Rough figures, taken from calculations and perturbed at random.

For the sulfur–vacancy complex (S_P–V_Ga) in 3C-GaP (remark: v_Ga can rearrange into a lower defect), approximate HSE gives the complex binding energy (neutral defects, positive = bound) as 2.86 eV.
The predicted ΔE_c (second layer relative to the first layer) for β-Al0.5In0.25Ga1.25O3/β-AlGa0.75In0.25O3, pseudomorphic on β-Al0.5In0.25Ga1.25O3(001), using approximate dielectric-dependent hybrid with spin–orbit coupling, is about 0.39 eV.
Approximate r²SCAN puts the grain boundary segregation free energy for rhodium containing dissolved potassium at 900 kelvin at about -1.89 eV.
The value we adopt for the approximate r²SCAN partitioning energy (bulk Ge minus bulk Si) of F_i at the Ge/Si(110) heterointerface (1.59×10¹⁴ per cm²) is about 0.09 eV.
Using approximate r²SCAN, we find that the relative energy of the most stable configuration found at 4.01 Å separation (q = -2, closest pair set to zero) for the boron–gallium complex (B_Ge–Ga_Ge) in diamond-cubic Ge (#227) is about -0.25 eV.
Our approximate HSE estimate of the complex binding energy (neutral defects, positive = bound) for the cadmium–phosphorus complex (Cd_Ga–P_N) in hexagonal GaN (remark: Cd_Ga–P_N can rearrange into a lower defect) is about 0.8 eV.
